Surrogate-model predictions

Within ML-predicted r²SCAN+rVV10, a film of ThSe(100) on hexagonal CdS(10$\bar{1}$0) (remark: this method failed a lab check: work of separation) is found to have a work per unit area to separate the interface into two free surfaces of 0.8 J m⁻².

Within ML-predicted r²SCAN+rVV10, a film of AlGaAs$_{2}$(001) [zincblende (100)] on tetragonal HfO$_{2}$(001) is found to have a work per unit area to separate the interface into two free surfaces of 0.49 J m⁻².

Pbcn Mo2C(101) on I-42d CdSnAs2(101) was studied in ML-predicted r²SCAN+rVV10 (remark: this method failed a lab check: work of separation), where its work per unit area to separate the interface into two free surfaces equals 2.64 J m⁻².

Within ML-predicted r²SCAN+rVV10, a film of NbPd$_{3}$(112) on Rb$_{2}$S(111) (remark: this method failed a lab check: work of separation) is found to have a work per unit area to separate the interface into two free surfaces of 0.63 J m⁻².